Values estimated by a neural network for possibly hypothetical materials.

Ga0.1875In0.8125As/Mg0.125Zn0.875Se heterojunction, strained to In0.3125Ga0.6875P (110) | ML-HSE06+SOC (remark: this method failed a lab check) | VBM of the first layer relative to the second layer: 1.39 eV
ZnTe/In0.6875Al0.25Ga0.0625As0.9375P0.0625 heterojunction, strained to InP (001) | ML-HSE06+SOC (remark: this method failed a lab check) | VBM of the first layer relative to the second layer: 0.23 eV
Ga0.5In0.5As/AlP heterojunction, strained to InP (001) | ML-HSE06+SOC (remark: this method failed a lab check) | VBM of the first layer relative to the second layer: 0.63 eV
Ga0.125In0.875As/In0.25Al0.75P0.5Sb0.5 heterojunction, strained to InP (001) | ML-HSE06+SOC (remark: this method failed a lab check) | VBM of the first layer relative to the second layer: 0.12 eV
Al0.75In0.25P/Zn0.75Cd0.25Se0.1875Te0.8125 heterojunction, strained to GaAs (001) | ML-HSE06+SOC (remark: this method failed a lab check) | VBM of the first layer relative to the second layer: -1.03 eV
Mg0.8125Cd0.1875Se/ZnTe heterojunction, strained to InP (001) | ML-HSE06+SOC (remark: this method failed a lab check) | VBM of the first layer relative to the second layer: -1.69 eV
Ge0.75Si0.25/Ge0.5Si0.5 heterojunction, strained to Si0.75Ge0.25 (001) | ML-HSE06+SOC (remark: this method failed a lab check) | VBM of the first layer relative to the second layer: 0.27 eV
InN/AlN on GaN(10−10) | ML-HSE06+SOC (remark: this method failed a lab check) | VBM of the first layer relative to the second layer: 1.33 eV
Si/Zn0.25Cd0.125Mg0.625S0.875Te0.125 on In0.3125Ga0.6875As(001) | ML-HSE06+SOC (remark: this method failed a lab check) | VBM of the first layer relative to the second layer: 1.29 eV
In0.125Al0.4375Ga0.4375As/In0.0625Al0.9375As0.9375Sb0.0625 heterojunction, strained to In0.3125Ga0.6875Sb (001) | ML-HSE06+SOC (remark: this method failed a lab check) | VBM of the first layer relative to the second layer: 0.17 eV
In0.3125Al0.6875As0.3125P0.6875/ZnS0.375Se0.3125Te0.3125 heterojunction, strained to MgS0.625Te0.375 (110) | ML-HSE06+SOC (remark: this method failed a lab check) | VBM of the first layer relative to the second layer: 0.07 eV
GaP0.4375As0.5625/AlP0.75As0.25 heterojunction, strained to GaAs0.5Sb0.5 (001) | ML-HSE06+SOC (remark: this method failed a lab check) | VBM of the first layer relative to the second layer: 0.64 eV
CdTe0.375Se0.625/CdTe0.25Se0.75 heterojunction, strained to GaSb (110) | ML-HSE06+SOC (remark: this method failed a lab check) | VBM of the first layer relative to the second layer: 0.15 eV
Si/In0.5Al0.1875Ga0.3125P heterojunction, strained to GaAs (001) | ML-HSE06+SOC (remark: this method failed a lab check) | VBM of the first layer relative to the second layer: 0.40 eV
AlSb0.875As0.125/InP heterojunction, strained to InAs (001) | ML-HSE06+SOC (remark: this method failed a lab check) | VBM of the first layer relative to the second layer: 0.41 eV
GaP0.1875As0.8125/Hg0.25Zn0.75S0.875Te0.125 heterojunction, strained to Al0.8125Ga0.1875As (110) | ML-HSE06+SOC (remark: this method failed a lab check) | VBM of the first layer relative to the second layer: 0.78 eV
In0.375Ga0.625As0.3125Sb0.6875/AlSb0.5As0.5 heterojunction, strained to In0.375Al0.625As (001) | ML-HSE06+SOC (remark: this method failed a lab check) | VBM of the first layer relative to the second layer: 0.82 eV
MgSe0.4375S0.5625/Al0.1875In0.8125As heterojunction, strained to GaAs (001) | ML-HSE06+SOC (remark: this method failed a lab check) | VBM of the first layer relative to the second layer: -2.19 eV
In0.125Al0.8125Ga0.0625N/Al0.875In0.125N heterojunction, strained to GaN (0001) | ML-HSE06+SOC (remark: this method failed a lab check) | VBM of the first layer relative to the second layer: 0.01 eV
Zn0.125Cd0.8125Mg0.0625Se/In0.625Al0.375As0.9375P0.0625 on AlP0.25Sb0.75(001) | ML-HSE06+SOC (remark: this method failed a lab check) | VBM of the first layer relative to the second layer: -0.70 eV
Zn0.5Hg0.5Se/Al0.75In0.25P heterojunction, strained to GaAs (001) | ML-HSE06+SOC (remark: this method failed a lab check) | VBM of the first layer relative to the second layer: 0.38 eV
Ge0.125Si0.875/Ge0.8125Si0.1875 heterojunction, strained to Ge (110) | ML-HSE06+SOC (remark: this method failed a lab check) | VBM of the first layer relative to the second layer: -0.38 eV
Ge0.6875Si0.3125/Ge0.96875Si0.03125 heterojunction, strained to Si (110) | ML-HSE06+SOC (remark: this method failed a lab check) | VBM of the first layer relative to the second layer: -0.30 eV
Al0.5625In0.4375As/ZnTe0.25Se0.75 heterojunction, strained to InP (110) | ML-HSE06+SOC (remark: this method failed a lab check) | VBM of the first layer relative to the second layer: 0.29 eV
In0.4375Al0.5625As0.5P0.5/In0.8125Ga0.1875As0.6875P0.3125 heterojunction, strained to InP (110) | ML-HSE06+SOC (remark: this method failed a lab check) | VBM of the first layer relative to the second layer: -0.34 eV
ZnSe/InP0.4375As0.5625 heterojunction, strained to GaAs (001) | ML-HSE06+SOC (remark: this method failed a lab check) | VBM of the first layer relative to the second layer: -0.96 eV
Si0.9375Ge0.03125Sn0.03125/Ge0.15625Si0.84375 heterojunction, strained to Si0.25Ge0.75 (001) | ML-HSE06+SOC (remark: this method failed a lab check) | VBM of the first layer relative to the second layer: -0.03 eV
In0.6875Al0.0625Ga0.25As/In0.625Ga0.375P0.4375Sb0.5625 on InP(001) | ML-HSE06+SOC (remark: this method failed a lab check) | VBM of the first layer relative to the second layer: -0.49 eV
In0.0625Al0.625Ga0.3125As0.8125P0.1875/In0.25Al0.0625Ga0.6875As heterojunction, strained to GaAs (001) | ML-HSE06+SOC (remark: this method failed a lab check) | VBM of the first layer relative to the second layer: -0.48 eV
Ga0.4375Al0.5625Sb/Mg0.5Cd0.5Se heterojunction, strained to AlSb (001) | ML-HSE06+SOC (remark: this method failed a lab check) | VBM of the first layer relative to the second layer: 1.64 eV
In0.5Ga0.5As0.1875Sb0.8125/In0.375Al0.625As0.6875Sb0.3125 on Al0.875Ga0.125Sb(001) | ML-HSE06+SOC (remark: this method failed a lab check) | VBM of the first layer relative to the second layer: 0.46 eV
Ge0.96875Si0.03125/Ge heterojunction, strained to GaP (001) | ML-HSE06+SOC (remark: this method failed a lab check) | VBM of the first layer relative to the second layer: -0.04 eV